Cu3SiS4 (Pmn21), (010) surface by ML-r²SCAN -> adsorption energy E_ads of H at the r2SCAN level -0.18 eV
tetragonal TaCuGe2 (P4/nmm, #129), (112)-oriented surface by ML-BEEF-vdW, on RPBE's structures -> E_ads of OH (BEEF-vdW) -1.08 eV
Cu2ZrGa (Fm-3m), (110) surface by ML-RPBE -> OOH adsorption energy (RPBE) 2.13 eV
tetragonal AsMoC (P4/nmm, #129), (001)-oriented surface by ML-r²SCAN -> E_ads of CO (r2SCAN) -0.39 eV
trigonal CdInPS (P3m1, #156), (11-20)-oriented surface by an ML model of the study of adsorption in HSE06 (starting from r2SCAN's structures) -> adsorption energy E_ads of HCOO calculated with the HSE06 hybrid functional -0.47 eV
hexagonal Zr6In2Al (P-62m, #189), (10-10)-oriented surface by ML-RPBE -> adsorption energy of atomic nitrogen at the GGA-RPBE level -2.80 eV
AuMg4 (Ccce), (010) surface by an ML model of the study of adsorption in HSE06 (starting from r2SCAN's structures) -> hybrid-DFT (HSE06) adsorption energy for *H -0.16 eV
monoclinic Li4OsO4 (C2/m, #12), (10-1)-oriented surface by ML-r²SCAN -> E_ads of OH (r2SCAN) -0.14 eV
orthorhombic Rh6CuIn5 (Cmmm, #65), (010)-oriented surface by ML-RPBE -> adsorption energy of atomic oxygen at the GGA-RPBE level 1.20 eV
Sc2ZrCo3 (P-3m1), (10-11) surface by an ML model of the study of adsorption in HSE06 (starting from r2SCAN+rVV10's structures) -> adsorption energy E_ads of CO calculated with the HSE06 hybrid functional -2.72 eV
tetragonal Pd2AuNb (P4/nmm, #129), (104)-oriented surface by ML-RPBE -> adsorption energy of atomic hydrogen at the GGA-RPBE level -0.39 eV
hexagonal La2Mg6Zn3 (P-62m, #189), (20-21)-oriented surface by ML-r²SCAN -> adsorption energy E_ads of O at the r2SCAN level -2.98 eV
Fe6AuSi3 (Amm2), (013) surface by ML-RPBE -> adsorption energy of atomic hydrogen at the GGA-RPBE level -0.53 eV
cubic InAl2 (Fm-3m, #225), (111)-oriented surface by ML-RPBE -> adsorption energy of atomic chlorine at the GGA-RPBE level -0.98 eV
tetragonal Zr10Si2NiBSb8 (P4/mmm, #123), (210)-oriented surface by ML-RPBE -> adsorption energy of atomic hydrogen at the GGA-RPBE level -0.63 eV
monoclinic AgVNO5 (P2_1/c, #14), (100)-oriented surface by an ML model of the study of adsorption in HSE06 (starting from r2SCAN+rVV10's structures) -> hybrid-DFT (HSE06) adsorption energy for *H -0.62 eV
rhombohedral Ni6Cd2TlS2 (R-3m, #166), (0001)-oriented surface by ML-RPBE -> adsorption energy of atomic hydrogen at the GGA-RPBE level -0.09 eV
Ni6CuInC2 (Fm-3m), (111) surface by an ML model of the study of adsorption in HSE06+D4 (starting from r2SCAN+rVV10's structures) -> HSE06-D4 E_ad of S -2.17 eV
Fe3Co5 (Im-3m), (110) surface by an ML model of the study of adsorption in HSE06+D4 (starting from r2SCAN's structures) -> HSE06-D4 E_ad of O -0.73 eV
monoclinic MgCoGe2O6 (C2/c, #15), (110)-oriented surface by ML-RPBE -> OOH adsorption energy (RPBE) 3.89 eV
monoclinic Fe2Co3Sn (P2_1, #4), (100)-oriented surface by ML-r²SCAN -> adsorption energy E_ads of F at the r2SCAN level -0.80 eV
ScZnAl2 (P4/mmm), (111) surface by ML-r²SCAN -> adsorption energy E_ads of H at the r2SCAN level -0.56 eV
TaGaAu (P4/nmm), (001) surface by ML-r²SCAN -> adsorption energy E_ads of H at the r2SCAN level -0.06 eV
tetragonal LaRhIn5 (P4/mmm, #123), (112)-oriented surface by ML-RPBE -> CO adsorption energy (RPBE) -1.35 eV